Surrogate-model predictions

{"compound": "Al(110) deposited on HfSe3(001)", "method": "ML-r2SCAN+rVV10", "remark": "this method failed a lab check: work of separation", "work of separation W_sep [J m-2]": 0.81}
{"compound": "Pd(110) deposited on CaCl2(100)", "method": "ML-r2SCAN+rVV10", "remark": "this method failed a lab check: work of separation", "work of separation W_sep [J m-2]": 0.68}
{"compound": "InSb(111)A deposited on CaMg2Sb2(0001)", "method": "ML-r2SCAN+rVV10", "work of separation W_sep [J m-2]": 0.87}
{"compound": "Pd7Se4(010) deposited on YSF(0001)", "method": "ML-r2SCAN+rVV10", "remark": "this method failed a lab check: work of separation", "work of separation W_sep [J m-2]": 0.48}
{"compound": "Rb2O(111) deposited on RbHoO2(10-11)", "method": "ML-r2SCAN+rVV10", "work of separation W_sep [J m-2]": 0.46}
{"compound": "Ni3Se2(01-12) deposited on CoSi(100)", "method": "ML-r2SCAN+rVV10", "work of separation W_sep [J m-2]": 1.13}
{"compound": "Pd(100) deposited on Ca3WO6(010)", "method": "ML-r2SCAN+rVV10", "remark": "this method failed a lab check: work of separation", "work of separation W_sep [J m-2]": 1.46}
{"compound": "Co2Al9(101) deposited on YSi(001)", "method": "ML-r2SCAN+rVV10", "work of separation W_sep [J m-2]": 2.43}
{"compound": "AlGaAs2(112) [zincblende (110)] deposited on cubic La2O3(110)", "method": "ML-r2SCAN+rVV10", "work of separation W_sep [J m-2]": 1.61}
{"compound": "β-Co(110) deposited on Hf2Si(211)", "method": "ML-r2SCAN+rVV10", "work of separation W_sep [J m-2]": 3.96}
{"compound": "CuTe(001) deposited on tetragonal GeO2(100)", "method": "ML-r2SCAN+rVV10", "remark": "this method failed a lab check: work of separation", "work of separation W_sep [J m-2]": 0.26}
{"compound": "Pb2OClF(111) deposited on AgScSe2(10-10)", "method": "ML-r2SCAN+rVV10", "work of separation W_sep [J m-2]": 1.05}
{"compound": "NbRu(111) deposited on Pt2Si(112)", "method": "ML-r2SCAN+rVV10", "work of separation W_sep [J m-2]": 4.12}
{"compound": "RbPrSe2(10-14) deposited on Cu3NbS4(110)", "method": "ML-r2SCAN+rVV10", "work of separation W_sep [J m-2]": 0.73}
{"compound": "Sr(001)/Mo2N(100)", "method": "ML-r2SCAN+rVV10", "remark": "this method has passed no lab check, and failed one on pairs that react", "work of separation W_sep [J m-2]": 1.5}
{"compound": "K(110)/MgTiO3(10−14)", "method": "ML-r2SCAN+rVV10", "remark": "this method failed a lab check: a work of adhesion's change between two substrates", "work of separation W_sep [J m-2]": 0.67}
{"compound": "P-421c Pd4S(100) on R-3m RbTbSe2(10-14)", "method": "ML-r2SCAN+rVV10", "remark": "this method failed a lab check: work of separation", "work of separation W_sep [J m-2]": 1.29}
{"compound": "Ti3O(10-10) deposited on Sr2Si(100)", "method": "ML-r2SCAN+rVV10", "remark": "this method failed a lab check: work of separation", "work of separation W_sep [J m-2]": 1.59}
{"compound": "MgAu(100) deposited on HfB2(10-11)", "method": "ML-r2SCAN+rVV10", "work of separation W_sep [J m-2]": 2.32}
{"compound": "Au(100) deposited on LaOS(111)", "method": "ML-r2SCAN+rVV10", "remark": "this method failed a lab check: work of separation", "work of separation W_sep [J m-2]": 0.86}
{"compound": "Pm-3m Ti3InN(110) on P-3m1 Zr5Te6(11-20)", "method": "ML-r2SCAN+rVV10", "work of separation W_sep [J m-2]": 2.86}
{"compound": "PtGe2(010) deposited on Ba3TiS5(001)", "method": "ML-r2SCAN+rVV10", "remark": "this method failed a lab check: work of separation", "work of separation W_sep [J m-2]": 0.96}
{"compound": "Cu3Al(001) deposited on Rb2PtC2(10-10)", "method": "ML-r2SCAN+rVV10", "remark": "this method failed a lab check: work of separation", "work of separation W_sep [J m-2]": 0.52}
{"compound": "P63/mmc Zn(0001) on P63mc CdS(10-10)", "method": "ML-r2SCAN+rVV10", "remark": "this method failed a lab check: work of separation", "work of separation W_sep [J m-2]": 0.68}
{"compound": "AgCu2PS4(010) deposited on NaF(100)", "method": "ML-r2SCAN+rVV10", "work of separation W_sep [J m-2]": 0.27}
{"compound": "Mo2C(101) deposited on Mg(10-11)", "method": "ML-r2SCAN+rVV10", "work of separation W_sep [J m-2]": 2.88}
{"compound": "Pt5Se4(001) deposited on BiO2(11-1)", "method": "ML-r2SCAN+rVV10", "remark": "this method failed a lab check: work of separation", "work of separation W_sep [J m-2]": 0.63}
{"compound": "Cu2ZnSnS4(100) deposited on BaHI(001)", "method": "ML-r2SCAN+rVV10", "work of separation W_sep [J m-2]": 0.22}
{"compound": "Pd(001)/Sb2O3(100)", "method": "ML-r2SCAN+rVV10", "remark": "this method failed a lab check: a work of adhesion's change between two substrates", "work of separation W_sep [J m-2]": 0.93}
{"compound": "P6/mmm HfB2(10-11) on Fm-3m TaN(100)", "method": "ML-r2SCAN+rVV10", "work of separation W_sep [J m-2]": 3.15}
{"compound": "Pm-3m KMgH3(100) on Pm-3m KZnF3(100)", "method": "ML-r2SCAN+rVV10", "work of separation W_sep [J m-2]": 1.05}
{"compound": "Pna21 ZnCl2(100) on R-3m CaUO4(01-12)", "method": "ML-r2SCAN+rVV10", "work of separation W_sep [J m-2]": 0.84}